Mg3Cu3Sn3Rh2W (F-43m, no. 216) was studied in ML-DFT-r2SCAN, where its shear modulus equals 40.6 GPa.
amorphous As57Zn25In18 oxide was studied in ML-r²SCAN+rVV10 (remark: a learned potential made the glass), where its formation energy equals -1.67 eV/atom.
Within ML-r²SCAN+rVV10, NbBr2F2 (Immm, no. 71) is found to have a hole mass of 7.9 m_e.
NbV2As2Rh (Fddd, no. 70) was studied in ML-DFT-r2SCAN (remark: without LO-TO splitting), where its top optical phonon equals 314 cm-1.
a-SiN0.613 (density 2.738 g/cm³) was studied in ML-DFT-r2SCAN (remark: a learned potential made the glass), where its static dielectric constant equals 13.0.
Br replacing S in platinum sulfide PtS2 (R-3m, no. 166) was studied in ML-r²SCAN+rVV10 with HSE06 band edges (remark: further charges may be stable), where its transition level above valence band (+1/0) equals 1.30 eV.
Within ML-DFT-r2SCAN, a neutral missing Sc atom in intermetallic ScAl3 (I4/mmm, no. 139) (Sc-rich) is found to have a defect formation energy of 2.70 eV.
Ba6Hf2Ti5Se6S14 (Cmmm, no. 65) was studied in ML-DFT-r2SCAN, where its hole mass equals 0.73 m_e.